Predictions of a model fitted to DFT for real and hypothetical materials:

With ML-r2SCAN and HSE06, we obtain for Na2CoGeS4 in Pc an ε_ionic of 2.6.